Within ML-r2SCAN+rVV10, cubic C(100) deposited on Sb2S3(100) is found to have an interfacial dipole energy of 0.89 eV.

monoclinic HfSiTeS3 (space group C2/m) was studied in ML-r2SCAN, where its electron effective mass for density of states calculations equals 1.17 m_e.

rhombohedral Rh2Cu3Ge (space group R-3m) was studied in ML-r2SCAN, where its ε″ (interband, 0.75 eV) equals 42.2.

orthorhombic Se3Sc2Ag3 (space group Immm) was studied in ML-r2SCAN, where its mean sound velocity v_m equals 2.02 km/s.

Within ML-r2SCAN, DyRhGe2 (space group Immm) is found to have a daylight transmittance of a 10 nm film of 27.8 %.

BiFe3O6 (space group P-3) was studied in ML-r2SCAN shifted to the HSE06 gap, where its energy at which direct absorption first reaches 1 per micrometre equals 3.11 eV.

tetragonal Zr2Ni2Ag (space group P4/mbm) was studied in ML-r2SCAN, where its ε″ (interband, 1.5 eV) equals 21.1.

Within ML-r2SCAN, orthorhombic NbInSb (space group Fmmm) is found to have an ε″ (interband, 0.75 eV) of 26.2.